Surrogate-model predictions

- HfO2 [Pca21], P on O's site next to Y on Hf's site: ML-predicted HSE06 (remark: shallow levels aren't counted) +2/0 charge-state transition energy above the VBM 2.59 eV
- bixbyite In2O3, N_O-Mn_i pair: surrogate HSE06 (remark: shallow levels aren't counted) +6/+4 ionization level above the VBM 0.24 eV
- A-type La2O3, Co interstitial adjacent to C on the La sublattice: estimated HSE06 (remark: shallow levels aren't counted) thermodynamic -2/-3 level above the valence band 4.02 eV
- HfZrO4 [Pc], first-neighbour pair formed by interstitial Cr and substitutional La on the Zr site, an ordered alloy: estimated HSE06 (remark: shallow levels aren't counted) -1/-2 ionization level above the VBM 4.99 eV